Machine-learning estimates, not calculations

ML-r2SCAN+rVV10 predicts that a nickel monosilicide (001) (Pnma)/lithium antimonide (100) (Fm-3m) stack (remark: this method failed a lab check: work of separation) has a work of separation of 1.7 J/m².